README: all listed values are machine-learned estimates of what the stated method would give and should not be cited as calculations or measurements. Some random noise has been added.

Our surrogate HSE06 hybrid DFT estimate of the E_bind (isolated defects minus complex) for neutral pair from neutral constituents for Co on Ge's site next to Cr on Ge's site in zinc-blende SiGe (F-43m, an ordered alloy) is 0.4 eV.
Surrogate HSE06 hybrid DFT binding energy of the added interstitial for aluminum at an interstitial site bound to a complex of one vacancy and two Se on adjoining lattice sites in diamond cubic Si (Fd-3m) (remark: all defects neutral): 3.73 eV.
When boron in an interstitial position complexed with a substitutional silver dopant (B_i–Ag_Ge) in diamond-cubic germanium is treated with surrogate HSE06 hybrid DFT, the Eb for neutral pair from neutral constituents (positive if bound) is 2.3 eV.
The surrogate HSE06 hybrid DFT value of the binding energy (positive if they attract) (between neutral defects) for a substitutional H impurity adjacent to a substitutional Al impurity in germanium (Ge) is 0.45 eV.
Surrogate HSE06 hybrid DFT | the complex formed by a Pd dopant on a Ge site and the S interstitial (Pd_Ge–S_i) in zinc-blende SiGe (long-range-ordered alloy) | binding energy Eb (energy cost of separating the pair) for neutral defects | 1.3 eV
Surrogate HSE06 hybrid DFT | diamond cubic silicon (Fd-3m, cubic) containing the lithium interstitial attached to a vacancy with one In on neighbouring lattice sites (remark: all defects neutral) | interstitial trapping energy | 1.3 eV
If surrogate HSE06 hybrid DFT is used for the Zr–Fe complex (Zr_{i}–Fe_{Ge}) in α-germanium, the resulting binding energy E_b (neutral defects, energy cost of separating the pair) is 2.2 eV.
Surrogate HSE06 hybrid DFT predicts the pairing energy (neutral defects, positive = bound) for interstitial C next to interstitial Ta in diamond-cubic Ge (Fd-3m) to be 2.4 eV.
The binding energy (positive if they attract) (between neutral defects) that surrogate HSE06 hybrid DFT assigns to Ru on Si's site next to Zn on Si's site in diamond cubic Si (Fd-3m) is 0.73 eV.
The table lists the surrogate HSE06 hybrid DFT interstitial detachment energy (cost of moving the added interstitial far from the cluster, all species neutral) for cobalt at an interstitial site added to the vacancy-centred Se4V cluster in Ge as 1.48 eV.
The entry for the Ru–Pd complex (Ru_i–Pd_Si) in zinc-blende SiGe (F-43m, ordered alloy) records the surrogate HSE06 hybrid DFT binding energy (positive if they attract) (between neutral defects) as about 1.5 eV.
According to surrogate HSE06 hybrid DFT, the association energy (neutral pair from neutral constituents, positive = bound) for a complex of a substitutional P atom and an interstitial Co atom in silicon-I equals 0.3 eV.
The surrogate HSE06 hybrid DFT functional places the binding energy (neutral defects, energy cost of separating the pair) for the Na-Cr pair (Na_i–Cr_i) in silicon at about 1.4 eV.
The entry for a F–Sc defect pair (F_i–Sc_i) in Si records the surrogate HSE06 hybrid DFT binding energy Eb for neutral defects (isolated defects minus complex) as 1.02 eV.
For P on Ge's site next to W on Si's site in zinc-blende SiGe (F-43m, an ordered alloy), the binding energy (positive if they attract) (between neutral defects) at the surrogate HSE06 hybrid DFT level of theory is 1.6 eV.
